Estimates, from a fitted model

Each compound, then its ML-estimated E_g [electron volts]
Bi1 F8 Nb1 = 4.40
In1 S5 Y1 Zn2 = 2.80
BiOBr0.81I0.19 = 2.10
RbNd(WO4)2 (P2/c) = 4.22
Pb0.96Pt0.04I4 = 1.30
Cd0.0085Fe0.1615ZrSe2 = 0.48
Sr0.5Pb0.5Te0.45Se0.35S0.2 = 1.16
As2 Dy1 S6 Tl1 = 1.89
Br3 I1 Nd4 S4 = 3.00
CuIn0.9Ga0.1S2 = 1.54
Ba0.1Sr0.9BrF = 6.84
Ca3 Cu2 I2 O4 (I4/mmm, no. 139) = 1.81
Co1 Li1 O1 Se1 = 1.07
Cs1 Li1 Se3 Sn1 = 1.99
Fe3 O11 Tm3 W1 = 1.59
N3 P1 Ti1 = 2.07